Estimated by a model fitted to DFT

{"compound": "Pnma SrZrO3(010) on I-4 ZnGa2Te4(001)", "method": "surrogate r2SCAN+rVV10", "work of separation W_sep [J m-2]": 1.15}
{"compound": "film of Rh(111) on spinel-type ZnAl2O4(001)", "method": "surrogate r2SCAN+rVV10", "remark": "this method failed a lab check: a work of adhesion's change between two substrates", "work of separation W_sep [J m-2]": 1.32}
{"compound": "ScAl3(110)/FePd(001)", "method": "surrogate r2SCAN+rVV10", "work of separation W_sep [J m-2]": 3.89}
{"compound": "TiSi2(010) (Fddd)/Al(111)", "method": "surrogate r2SCAN+rVV10", "work of separation W_sep [J m-2]": 2.55}
{"compound": "Ti2AlC(0001)/V2MoO8(010)", "method": "surrogate r2SCAN+rVV10", "remark": "this method failed a lab check: work of separation", "work of separation W_sep [J m-2]": 5.11}
{"compound": "Pt2Ge(11-21)/HoNiSb(110)", "method": "surrogate r2SCAN+rVV10", "remark": "this method failed a lab check: work of separation", "work of separation W_sep [J m-2]": 2.45}
{"compound": "NbGe2(0001)/Cu2HgSiTe4(110)", "method": "surrogate r2SCAN+rVV10", "remark": "this method failed a lab check: work of separation", "work of separation W_sep [J m-2]": 1.23}
{"compound": "P-3m1 Co2AlSi2(0001) on P6322 Ni3N(0001)", "method": "surrogate r2SCAN+rVV10", "work of separation W_sep [J m-2]": 4.27}
{"compound": "Ni3Sn4(001)/Mo3Ga(111)", "method": "surrogate r2SCAN+rVV10", "work of separation W_sep [J m-2]": 3.34}
{"compound": "YPt2(110)/NbRuSb(110)", "method": "surrogate r2SCAN+rVV10", "remark": "this method failed a lab check: work of separation", "work of separation W_sep [J m-2]": 2.82}
{"compound": "Sr3SiO(010)/KNdS2(0001)", "method": "surrogate r2SCAN+rVV10", "work of separation W_sep [J m-2]": 0.76}
{"compound": "Nb4AlC3(0001)/Si(100)", "method": "surrogate r2SCAN+rVV10", "remark": "this method failed a lab check: work of separation", "work of separation W_sep [J m-2]": 3.78}
{"compound": "NaO(10-10)/SnS(100)", "method": "surrogate r2SCAN+rVV10", "work of separation W_sep [J m-2]": 0.62}
{"compound": "PaIr3(111)/Pd2Si(11-21)", "method": "surrogate r2SCAN+rVV10", "work of separation W_sep [J m-2]": 3.66}
{"compound": "film of K(110) on B-terminated aluminium diboride-type TaB2(0001)", "method": "surrogate r2SCAN+rVV10", "remark": "this method has passed no lab check, and failed one on pairs that react", "work of separation W_sep [J m-2]": 1.44}
{"compound": "Cu3Ge(001)/ZnO(0001)B", "method": "surrogate r2SCAN+rVV10", "remark": "this method failed a lab check: work of separation", "work of separation W_sep [J m-2]": 1.48}
{"compound": "Zn(0001) on YVO4(110) (zircon structure)", "method": "surrogate r2SCAN+rVV10", "remark": "this method failed a lab check: a work of adhesion's change between two substrates", "work of separation W_sep [J m-2]": 0.43}
{"compound": "Pt2Ge3(100)/Ti2AlN(0001)", "method": "surrogate r2SCAN+rVV10", "work of separation W_sep [J m-2]": 4.14}
{"compound": "film of Au(111) on C-terminated antiperovskite-type Ti3AlC(111)", "method": "surrogate r2SCAN+rVV10", "remark": "this method has passed no lab check, and failed one on pairs that react", "work of separation W_sep [J m-2]": 2.55}
{"compound": "NiAs(10-10)/Th(111)", "method": "surrogate r2SCAN+rVV10", "work of separation W_sep [J m-2]": 3.12}
{"compound": "YPd3(110)/SrGd2O4(001)", "method": "surrogate r2SCAN+rVV10", "remark": "this method failed a lab check: work of separation", "work of separation W_sep [J m-2]": 1.45}
{"compound": "TiIr3(100)/HfSe3(001)", "method": "surrogate r2SCAN+rVV10", "remark": "this method failed a lab check: work of separation", "work of separation W_sep [J m-2]": 2.24}
{"compound": "VRh3(111)/NdMg2(111)", "method": "surrogate r2SCAN+rVV10", "work of separation W_sep [J m-2]": 3.28}
{"compound": "Ca(111)/Nd2O2Se(0001)", "method": "surrogate r2SCAN+rVV10", "remark": "this method failed a lab check: work of separation", "work of separation W_sep [J m-2]": 1.51}
{"compound": "SrNbO3(010)/Cu3TaTe4(100)", "method": "surrogate r2SCAN+rVV10", "remark": "this method failed a lab check: work of separation", "work of separation W_sep [J m-2]": 1.32}
{"compound": "PtSi(100)/MgSiAs2(100)", "method": "surrogate r2SCAN+rVV10", "remark": "this method failed a lab check: work of separation", "work of separation W_sep [J m-2]": 2.1}
{"compound": "film of Ir(111) on Si-terminated W5Si3-type W5Si3(110)", "method": "surrogate r2SCAN+rVV10", "remark": "this method has passed no lab check, and failed one on pairs that react", "work of separation W_sep [J m-2]": 4.28}
{"compound": "P63/mmc Cr2AlC(0001) on P4/mmm BaNb4O6(001)", "method": "surrogate r2SCAN+rVV10", "work of separation W_sep [J m-2]": 2.14}
{"compound": "Pt5Se4(001)/NbSi2(10-10)", "method": "surrogate r2SCAN+rVV10", "work of separation W_sep [J m-2]": 2.8}
{"compound": "Ti5Te4(100)/AlInAs2(100) [zincblende (110)]", "method": "surrogate r2SCAN+rVV10", "remark": "this method failed a lab check: work of separation", "work of separation W_sep [J m-2]": 0.37}
{"compound": "hexagonal La(0001)/WC(11-20)", "method": "surrogate r2SCAN+rVV10", "work of separation W_sep [J m-2]": 3.34}
{"compound": "film of Al(001) on TaN-terminated ε-Fe2N-type Ta2N(−12−11)", "method": "surrogate r2SCAN+rVV10", "remark": "this method has passed no lab check, and failed one on pairs that react", "work of separation W_sep [J m-2]": 3.09}